Calculated results with some random noise added

compound & space group & case & theory & remark & result \\
\hline
baddeleyite (ZrO$_2$) & - & chlorine-nitrogen pair (Cl$_{\mathrm{O}}$–N$_{\mathrm{O}}$) & approximate HSE06 hybrid DFT & the host may rearrange around Cl_O–N_O(+2) & trap level E$_t$ − E$_v$ (2+/0) 1.62 eV \\
C & Fd-3m, no. 227 & hydrogen interstitial (H$_{\mathrm{i}}$) & approximate HSE06 hybrid DFT & - & trap level E$_t$ − E$_v$ (0/−) 3.78 eV \\
ordered Hf$_{0.5}$Zr$_{0.5}$O$_2$ & Pc, no. 7 & lanthanum-tungsten pair (La$_{\mathrm{Zr}}$–W$_{\mathrm{Hf}}$), modeled as an ordered alloy & approximate HSE06 hybrid DFT & - & trap level E$_t$ − E$_v$ (0/−) 3.45 eV \\
wurtzite GaN & - & lithium-sulfur pair (Li$_{\mathrm{Ga}}$–S$_{\mathrm{N}}$) & approximate HSE06 hybrid DFT & - & trap level E$_t$ − E$_v$ (0/−) 0.43 eV \\
diamond-cubic Ge & Fd-3m & C on Ge's site next to C on Ge's site & approximate HSE06 hybrid DFT & - & trap level E$_t$ − E$_v$ (−/2−) 0.92 eV \\
o-HfO$_2$ & Pca2$_1$, no. 29 & strontium-yttrium pair (Sr$_{\mathrm{Hf}}$–Y$_{\mathrm{Hf}}$) & approximate HSE06 hybrid DFT & the host may rearrange around Sr_Hf–Y_Hf(+2); the host may rearrange around Sr_Hf–Y_Hf(+1) & trap level E$_t$ − E$_v$ (2+/+) 0.45 eV \\
zinc-blende InP & F-43m, no. 216 & indium vacancy (V$_{\mathrm{In}}$) & approximate HSE06 hybrid DFT & v_In can rearrange into a lower defect & trap level E$_t$ − E$_v$ (−/2−) 0.84 eV \\
2H-AlN & - & gallium-zirconium pair (Ga$_{\mathrm{Al}}$–Zr$_{\mathrm{Al}}$) & approximate HSE06 hybrid DFT & - & trap level E$_t$ − E$_v$ (+/0) 4.72 eV \\
4H-SiC & P63mc & Mg on Si's site next to Sc on Si's site & approximate HSE06 hybrid DFT & - & trap level E$_t$ − E$_v$ (−/2−) 1.4 eV \\
B3 AlAs & - & tellurium-vacancy pair (Te$_{\mathrm{As}}$–V$_{\mathrm{As}}$) & approximate HSE06 hybrid DFT & Te_As–v_As can rearrange into a lower defect & trap level E$_t$ − E$_v$ (2+/0) 0.96 eV \\
bixbyite In2O3 & Ia-3 & Sn on In's site next to interstitial O & approximate HSE06 hybrid DFT & - & trap level E$_t$ − E$_v$ (2+/+) 0.45 eV \\
beta-Ga2O3 & C2/m & Ca on Ga's site next to Zn on Ga's site & approximate HSE06 hybrid DFT & - & trap level E$_t$ − E$_v$ (0/−) 0.58 eV \\
c-Si & - & indium-copper pair (In$_{\mathrm{Si}}$–Cu$_{\mathrm{i}}$) & approximate HSE06 hybrid DFT & at or just beyond a band edge in HSE06 & trap level E$_t$ − E$_v$ (+/0) 0.21 eV \\
sinoite (Si$_2$N$_2$O) & - & silicon vacancy (V$_{\mathrm{Si}}$) & approximate HSE06 hybrid DFT & the host may rearrange around v_Si(-2); v_Si(-3) may not be converged; v_Si can rearrange into a lower defect & trap level E$_t$ − E$_v$ (2−/3−) 4.28 eV \\
rutile SnO$_2$ & P4$_2$/mnm, no. 136 & nitrogen dopant on an oxygen site (N$_{\mathrm{O}}$) & approximate HSE06 hybrid DFT & N_O(+5) can rearrange into a lower defect; N_O(+5) may not be converged; N_O(+4) may not be converged; the host may rearrange around N_O(+4); the host may rearrange around N_O(+5) & trap level E$_t$ − E$_v$ (5+/4+) 0.47 eV \\
alpha-quartz SiO2 & P3221 & As on Si's site next to Ga on Si's site & approximate HSE06 hybrid DFT & - & trap level E$_t$ − E$_v$ (+/0) 0.65 eV \\
c-BN & - & hydrogen interstitial (H$_{\mathrm{i}}$) & approximate HSE06 hybrid DFT & - & trap level E$_t$ − E$_v$ (+/0) 3.87 eV \\
cubic Y2O3 & Ia-3 & Al on Y's site next to Ge on Y's site & approximate HSE06 hybrid DFT & some electrons of Al_Y–Ge_Y(-3) may be the host's own; some electrons of Al_Y–Ge_Y(-5) may be the host's own; Al_Y–Ge_Y(-5) may not be converged & trap level E$_t$ − E$_v$ (3−/5−) 5.23 eV \\
InGaZnO4 & P2/m & Zn on Ga's site next to a vacancy of In, an ordered alloy & approximate HSE06 hybrid DFT & Zn_Ga–v_In(0) can rearrange into a lower defect; the host may rearrange around Zn_Ga–v_In(0); the host may rearrange around Zn_Ga–v_In(-1); Zn_Ga–v_In can rearrange into a lower defect & trap level E$_t$ − E$_v$ (0/−) 1.42 eV \\
2H-WS$_2$ & P6$_3$/mmc, no. 194 & sulfur divacancy (V$_{\mathrm{S}}$–V$_{\mathrm{S}}$) & approximate HSE06 hybrid DFT & - & trap level E$_t$ − E$_v$ (0/−) 0.64 eV \\